Learned estimates of DFT results for real and hypothetical materials (not simulated directly):

[ML-HSE06 hybrid DFT] InHg2AgO4 (Pmn21), C replacing O (remark: further charges may be stable): (0/1−) CTL above the VBM = 0.91 eV
[ML-r2SCAN meta-GGA] TcMg16As7N24 (001) surface (Pm): valence band maximum below the vacuum level = 3.84 eV
[ML-r2SCAN, quasi-harmonic to first order] WLa6O12 (R-3): r²SCAN orientation-averaged coefficient of linear thermal expansion at 300 K = 8.9 ppm/°C
[ML-HSE06 + SOC] In0.125Al0.3125Ga0.5625Sb/Hg0.5Cd0.5Se on ZnTe(001) (remark: this method failed a lab check): conduction band discontinuity ΔEc (positive if higher in Hg0.5Cd0.5Se) = -1.35 eV
[ML-HSE06 + SOC] junction between AlxGa1−xN (x = 0.25) and In0.3125Al0.3125Ga0.375N (substrate: AlN(10−10)) (remark: this method failed a lab check): valence band discontinuity ΔEv (positive if higher in Al0.25Ga0.75N) = -0.37 eV
[ML-r2SCAN meta-GGA] CdZnCa2P2Cl2 (P21): shear modulus G = 20.6 GPa
[ML-r2SCAN meta-GGA] crystalline SiC on amorphous HfO2 with 2 O/nm² between them (remark: a learned potential made the glass): work of separation with slabs frozen at the interface geometry = 3.46 J/m²
[ML-HSE06 hybrid DFT] NbYO4 (C2/c), Cu replacing Nb (remark: further charges may be stable): (1+/0) CTL above the VBM = 0.74 eV
[ML-r2SCAN+rVV10] amorphous P62Ir20Sr9Ba9 oxynitride with 20% N (remark: a learned potential made the glass): density = 4.12 g cm⁻³
[ML-r2SCAN+rVV10] C5H15Cl2NPW (P-1): CBM effective mass = 7.8 mₑ
[ML-G0W0 with spin-orbit coupling] CdMg4Te5 (P21): predicted bandgap energy = 3.43 eV
[ML-r2SCAN+rVV10] monolayer BiOBr on PdTe2: unrelaxed interfacial cleavage energy = 0.22 J/m²
[ML-r2SCAN+rVV10] AgBS2 (C2/c): ΔHf = -0.28 eV atom⁻¹
[ML-r2SCAN meta-GGA] BeTc5Si2 (I4/mcm), Si_Tc + Tc_Si antisite pair, charge: 0: formation energy of a close antisite pair = 1.87 eV
[ML-HSE06 hybrid DFT] Y2La2Sb2AsP (P4/mbm): predicted bandgap energy = 0.00 eV
[ML-r2SCAN meta-GGA] VLi4Na2As2S11 (P-1) (remark: without LO-TO splitting): highest-frequency Γ mode without LO–TO splitting = 481 cm^-1